Estimated by a model fitted to DFT

Crystal; Functional; Remark; W_sep [J/m^2]
V(110) coating on fluorite-type CeO2(110); estimated r2SCAN+rVV10; this method failed a lab check: a work of adhesion's change between two substrates; 3.28
Cmcm ScGe(001) on Fd-3m PrPt2(100); estimated r2SCAN+rVV10; -; 2.72
body-centered tetragonal In(110)/tetragonal CdZnTe2(100) [zincblende (110)] stack; estimated r2SCAN+rVV10; this method failed a lab check: work of separation; 0.47
I4/mmm Hf3Te2(001) on Fm-3m KI(100); estimated r2SCAN+rVV10; this method failed a lab check: work of separation; 0.2